Properties predicted by machine learning for known or invented materials (not simulated directly):

Calculations on BaPt<sub>2</sub>Se<sub>3</sub> (Immm) with ML-r2SCAN, quasi-harmonic to first order yield an α<sub>V</sub>/3 at 300 K (r2SCAN) of 9.7 10⁻⁶/K.
With ML-r2SCAN+rVV10, we obtain for ordered Mg<sub>0.5</sub>Zn<sub>0.5</sub>As (Pca2<sub>1</sub>) a mean linear CTE at 300 K of 12.4 10⁻⁶/K.
With ML-r2SCAN meta-GGA, we obtain for CaFe<sub>15</sub> (Pm-3m) a mean linear CTE at 300 K of 12.3 10⁻⁶/K.
Calculations on SrPdBi (Pnma) with ML-r2SCAN, quasi-harmonic to first order yield an α<sub>V</sub>/3 at 300 K (r2SCAN) of 17.3 10⁻⁶/K.
Calculations on Cd<sub>3</sub>Sn<sub>2</sub>Ge<sub>4</sub>O<sub>15</sub> (Imm2) with ML-r2SCAN meta-GGA yield a mean linear CTE at 300 K of 5.4 10⁻⁶/K.
Calculations on Al10Zn5Te12Se8 (I-4) with ML-r2SCAN, quasi-harmonic to first order yield an α<sub>V</sub>/3 at 300 K (r2SCAN) of 8.4 10⁻⁶/K.
With ML-r2SCAN, quasi-harmonic to first order, we obtain for NiCu<sub>2</sub>Zn (I-4m2) an α<sub>V</sub>/3 at 300 K (r2SCAN) of 14.3 10⁻⁶/K.
Calculations on ordered ZnSe<sub>0.75</sub>Te<sub>0.25</sub> (P-43m) with ML-r2SCAN meta-GGA yield a mean linear CTE at 300 K of 8.2 10⁻⁶/K.
With ML-r2SCAN, quasi-harmonic to first order, we obtain for FeMnAl (P4/nmm) an α<sub>V</sub>/3 at 300 K (r2SCAN) of 13.0 10⁻⁶/K.
With ML-r2SCAN meta-GGA, we obtain for VO (Fm-3m) a mean linear CTE at 300 K of 7.6 10⁻⁶/K.
With ML-r2SCAN meta-GGA, we obtain for Sr3Gd4Lu2O12 (R3m) a mean linear CTE at 300 K of 7.3 10⁻⁶/K.
With ML-r2SCAN+rVV10, we obtain for NaLi7Sn4Hg4Te16 (I-42m) a mean linear CTE at 300 K of 10.5 10⁻⁶/K.
With ML-r2SCAN, quasi-harmonic to first order, we obtain for Ir<sub>2</sub>Ni<sub>21</sub>B<sub>6</sub> (Fm-3m) an α<sub>V</sub>/3 at 300 K (r2SCAN) of 9.6 10⁻⁶/K.
With ML-r2SCAN, quasi-harmonic to first order, we obtain for V<sub>5</sub>B<sub>6</sub> (Cmmm) an α<sub>V</sub>/3 at 300 K (r2SCAN) of 5.2 10⁻⁶/K.
Calculations on Sc<sub>3</sub>PtO (Cmcm) with ML-r2SCAN, quasi-harmonic to first order yield an α<sub>V</sub>/3 at 300 K (r2SCAN) of 11.3 10⁻⁶/K.
Calculations on LiHf2N3 (Immm) with ML-r2SCAN, quasi-harmonic to first order yield an α<sub>V</sub>/3 at 300 K (r2SCAN) of 9.3 10⁻⁶/K.